Machine-learning estimates, not calculations

ML-estimated hybrid DFT (HSE06) run on HZO (HfZrO4) in Pc, complex of a Ca substitutional on Hf and a Zr vacancy defect (CaHf–VZr), ordered alloy phase (remark: shallow levels aren't counted) finished: triple acceptor level (2-/3-) above Ev = 2.02 eV
ML-predicted hybrid DFT (HSE06) run on IGZO (InGaZnO4) in P2/m, complex of a Re substitutional on Zn and antisite Zn on the Ga sublattice (ReZn–ZnGa), ordered alloy phase (remark: shallow levels aren't counted) finished: double donor level (2+/1+) above Ev = 1.98 eV
estimated hybrid DFT (HSE06) run on cubic diamond (carbon), complex of substitutional Mg and Cl at an interstitial site (Mg_C–Cl_i) (remark: shallow levels aren't counted) finished: double donor level (2+/1+) above Ev = 0.13 eV
surrogate hybrid DFT (HSE06) run on zinc-blende gallium phosphide, complex of a S substitutional on P and K at an interstitial site (S_P–K_i) (remark: shallow levels aren't counted) finished: transition level (2+/0) above Ev = 2.06 eV